Predictions of a model fitted to DFT for possibly hypothetical materials (not first-principles results):

* calcium nitride (Ca2N) [R-3m, rhombohedral]: ML-r²SCAN+rVV10 second-order elastic constant C33 72 GPa
* Mg3ZnIn [C2/m]: ML-r²SCAN second-order elastic constant C33 70 GPa
* CsK3Ta2O4F6 [Pnma]: ML-r²SCAN second-order elastic constant C33 76 GPa
* intermetallic La3Fe8Sn [R3m, rhombohedral]: ML-r²SCAN second-order elastic constant C33 132 GPa
* niobium cobalt arsenide (NbCo15As3) [P-421m, tetragonal]: ML-r²SCAN second-order elastic constant C33 256 GPa
* V3O4Se2 [Pmn21, orthorhombic]: ML-r²SCAN+U second-order elastic constant C33 151 GPa
* aluminum indium osmium fluoride (Al8InOs8F3) [P-3m1, trigonal]: ML-r²SCAN second-order elastic constant C33 174 GPa
* Co15Si5Ru6Rh4 [Cmmm, orthorhombic]: ML-r²SCAN second-order elastic constant C33 359 GPa
* NiAlS2 [I212121]: ML-r²SCAN second-order elastic constant C33 124 GPa
* intermetallic Pt5Zn [C2/m, monoclinic]: ML-r²SCAN second-order elastic constant C33 346 GPa
* La2PtGe3 [Fmmm]: ML-r²SCAN second-order elastic constant C33 180 GPa
* C12H26Cl2N2O4Ir [P-1, triclinic]: ML-r²SCAN+rVV10 second-order elastic constant C33 20 GPa
* BaMg3S4 [P63/mmc]: ML-r²SCAN+rVV10 second-order elastic constant C33 126 GPa
* cobalt vanadium oxide (CoVO4) [C2/m, monoclinic]: ML-r²SCAN+U second-order elastic constant C33 331 GPa
* CsMoTcO7 [Pma2]: ML-r²SCAN+U second-order elastic constant C33 42 GPa
* tin telluride (SnTe3) [Cmcm, orthorhombic]: ML-r²SCAN+rVV10 second-order elastic constant C33 65 GPa
* intermetallic Y4RhZn3 [P1, triclinic]: ML-r²SCAN second-order elastic constant C33 101 GPa
* Ag5LaCa2LiNaS7 [P-1, triclinic]: ML-r²SCAN second-order elastic constant C33 87 GPa
* intermetallic La3Mg6Ga9Mo2 [Pmm2, orthorhombic]: ML-r²SCAN second-order elastic constant C33 128 GPa
* La5Ge2Sb [I4/mcm]: ML-r²SCAN second-order elastic constant C33 70 GPa
* Rh5V [C2/m]: ML-r²SCAN second-order elastic constant C33 453 GPa
* Cs2Pt3US6 [Fmmm]: ML-r²SCAN+rVV10 second-order elastic constant C33 58 GPa
* Am2NiO4 [Cmce]: ML-r²SCAN+U second-order elastic constant C33 241 GPa
* Ti2Fe2S2GaAl [P-4m2, tetragonal]: ML-r²SCAN second-order elastic constant C33 165 GPa
* Gd2CF2 [P-3m1, trigonal]: ML-r²SCAN second-order elastic constant C33 189 GPa
* scandium barium oxide (Sc7Ba2O2) [Imm2, orthorhombic]: ML-r²SCAN second-order elastic constant C33 84 GPa
* intermetallic Zr10Mn2Pd3Pt [R3, rhombohedral]: ML-r²SCAN second-order elastic constant C33 162 GPa
* Bi2ZnF12 [P-1]: ML-r²SCAN+rVV10 second-order elastic constant C33 51 GPa
* Sc3CoMoAs4Ir3 [Pnma, orthorhombic]: ML-r²SCAN second-order elastic constant C33 288 GPa
* BaYAuS3 [Cmcm]: ML-r²SCAN second-order elastic constant C33 114 GPa
* C12H10CuCl2O6 [Cc, monoclinic]: ML-r²SCAN+rVV10 second-order elastic constant C33 30 GPa
* intermetallic Zr6NiPd2 [Fmmm, orthorhombic]: ML-r²SCAN second-order elastic constant C33 168 GPa